Within ML-r2SCAN+rVV10, Ir(111) on WSi-ended W5Si3(110) (W5Si3 structure) (remark: this method failed a lab check) is found to have a W_sep of 5.5 J/m^2.

Within ML-r2SCAN+rVV10, Re(0001)/calcium hexaboride-type YB6(111) (remark: this method failed a lab check) is found to have a W_sep of 3.2 J/m^2.

Within ML-r2SCAN+rVV10, Ag(001)/Al-terminated γ-LiAlO2-type LiAlO2(101) (remark: this method failed a lab check) is found to have a W_sep of 1.0 J/m^2.

Within ML-r2SCAN+rVV10, Cu(111) on NiGe(210) (MnP structure) (remark: this method failed a lab check) is found to have a W_sep of 2.6 J/m^2.

Within ML-r2SCAN+rVV10, Cu(111) on PdSi(111) (MnP structure) (remark: this method failed a lab check) is found to have a W_sep of 2.9 J/m^2.

Within ML-r2SCAN+rVV10, Tl(0001)/orthorhombic perovskite-type LaScO3(001) (remark: this method failed a lab check) is found to have a W_sep of 0.6 J/m^2.

Within ML-r2SCAN+rVV10, Ca(111)/orthorhombic perovskite-type NaTaO3(120) (remark: this method failed a lab check) is found to have a W_sep of 1.6 J/m^2.

Within ML-r2SCAN+rVV10, RuAl(110) on Pt2Si(101) (ThH2 structure) (remark: this method failed a lab check) is found to have a W_sep of 3.3 J/m^2.

Within ML-r2SCAN+rVV10, Mo(110)/olivine-type BeAl2O4(101) (remark: this method failed a lab check) is found to have a W_sep of 1.8 J/m^2.

Within ML-r2SCAN+rVV10, La(001)/W-terminated tungsten carbide-type WC(0001) (remark: this method failed a lab check) is found to have a W_sep of 2.7 J/m^2.

W(110)/rutile-type SnO2(100) was studied in ML-r2SCAN+rVV10 (remark: this method failed a lab check), where its W_sep equals 3.6 J/m^2.

Within ML-r2SCAN+rVV10, Rh(001)/andalusite-type Al2SiO5(101) (remark: this method failed a lab check) is found to have a W_sep of 1.1 J/m^2.